- Pm-3m ErMg(100) on Pnma NiSi(001), fit 3: ML-r2SCAN+rVV10 Φ(ErMg) − Φ(NiSi) -1.6 eV